Rough figures, taken from calculations and perturbed at random

approximate HSE06 gives Mg on Si's site next to a vacancy of Si in 4H-SiC [P63mc] (remark: Mg_Si–v_Si(-3) can rearrange into a lower defect; Mg_Si–v_Si can rearrange into a lower defect; v_Si can rearrange into a lower defect) a binding energy Eb ((Mg_Si–V_Si)^3- from Mg_Si^2- + V_Si^-, positive if bound) of -1.31 eV.